Estimates for ideal, clean interfaces

Q: What does ML-predicted r2SCAN+rVV10 give for I4/mmm WSi2 (001) deposited on I4/mmm Ba4As2O (001) (remark: this method failed a lab check: work of separation)?
A: The work of separation is 1.19 J m⁻².

Task: estimate the ML-predicted r2SCAN+rVV10 result for Cmcm ScGe (010) deposited on Fd-3m Si (110) (remark: this method failed a lab check: work of separation).
Answer: work of separation 2.04 J m⁻²

Task: estimate the ML-predicted r2SCAN+rVV10 result for P4/mmm NbRu (110) deposited on Pnnm CaCl2 (110) (remark: this method failed a lab check: work of separation).
Answer: work of separation 0.76 J m⁻²

Task: estimate the ML-predicted r2SCAN+rVV10 result for Pm-3m YPd3 (100) deposited on Pnma Ir2Si (001).
Answer: work of separation 3.73 J m⁻²

Task: estimate the ML-predicted r2SCAN+rVV10 result for Fd-3m TiW (110) [bcc (110)] deposited on R-3m PtCoO2 (0001).
Answer: work of separation 7.35 J m⁻²

Q: What does ML-predicted r2SCAN+rVV10 give for Fm-3m NdSe (100) deposited on I4/m Hf5Te4 (110)?
A: The work of separation is 0.91 J m⁻².

Task: estimate the ML-predicted r2SCAN+rVV10 result for R-3m Sb2Te3 (0001) deposited on P63mc CdS (0001)B.
Answer: work of separation 0.39 J m⁻²

Task: estimate the ML-predicted r2SCAN+rVV10 result for P4/mmm FeNi (100) deposited on Fm-3m Rb2PtCl6 (111) (remark: this method failed a lab check: work of separation).
Answer: work of separation 1.33 J m⁻²

Q: What does ML-predicted r2SCAN+rVV10 give for R32 Ni3S2(10-11) on P6/mmm YB2(10-10)?
A: The work of separation is 3.06 J m⁻².

Task: estimate the ML-predicted r2SCAN+rVV10 result for Pm-3m PrCd(111) on Fm-3m Cu(111).
Answer: work of separation 2.34 J m⁻²

Q: What does ML-predicted r2SCAN+rVV10 give for P4/nmm Bi2OS2 (001) deposited on I4mm Pb2ZrTiO6 (110) [perovskite (100)]?
A: The work of separation is 1.22 J m⁻².

Q: What does ML-predicted r2SCAN+rVV10 give for I4/mcm Nb5Si3(101) on Pm-3m LiTl(111)?
A: The work of separation is 1.97 J m⁻².

Q: What does ML-predicted r2SCAN+rVV10 give for Pd (001) deposited on SrF2 (110) (remark: this method failed a lab check: a work of adhesion's change between two substrates)?
A: The work of separation is 0.64 J m⁻².

Task: estimate the ML-predicted r2SCAN+rVV10 result for Ti (0001) deposited on quartz-structured SiO2 (0001) (remark: this method failed a lab check: a work of adhesion's change between two substrates).
Answer: work of separation 0.44 J m⁻²

Q: What does ML-predicted r2SCAN+rVV10 give for P63/mmc Tb (10-10) deposited on P4/mmm TiAl (101)?
A: The work of separation is 2.67 J m⁻².

Q: What does ML-predicted r2SCAN+rVV10 give for Fm-3m Yb (111) deposited on P63/mmc Al5C3N (0001) (remark: this method failed a lab check: work of separation)?
A: The work of separation is 1.07 J m⁻².